{"formula": "I41/a SrMoO4(001) on Fd-3m MgAl2O4(110)", "xc": "ML-r²SCAN+rVV10", "interface dipole [eV]": -0.57}
{"formula": "rhombohedral Ge4As2Te7(0001)/cubic InSb(110)", "xc": "ML-r²SCAN+rVV10", "interface dipole [eV]": 0.08}
{"formula": "orthorhombic InGaN2(110) [wurtzite (10-10)]/hexagonal BaAgP(11-20)", "xc": "ML-r²SCAN+rVV10", "interface dipole [eV]": 1.01}
{"formula": "monoclinic HfO2(10-1)/orthorhombic BiInO3(010)", "xc": "ML-r²SCAN+rVV10", "interface dipole [eV]": 0.25}
{"formula": "C2/c Cu6Sn5(100) on Fm-3m SrO(100), fit 2", "xc": "ML-r²SCAN+rVV10", "interface dipole [eV]": 2.43}
{"formula": "Fm-3m ZrO2(111) on Cc Ga2Se3(010), fit 2", "xc": "ML-r²SCAN+rVV10", "interface dipole [eV]": -0.69}
{"formula": "hexagonal InGaO3(11-20)/tetragonal Ba2CaWO6(112)", "xc": "ML-r²SCAN+rVV10", "interface dipole [eV]": 0.59}
{"formula": "hexagonal ScAl3C3(0001)/cubic SrF2(111)", "xc": "ML-r²SCAN+rVV10", "interface dipole [eV]": 0.83}